Values estimated by a neural network for materials that may not exist (not simulated directly):

crystal  symmetry  functional  optical absorption per unit volume of a small spherical particle in water between 400 and 700 nm [μm²/μm³]
Au3Ag4Ni2  C2/m  ML-DFT-r2SCAN  20.6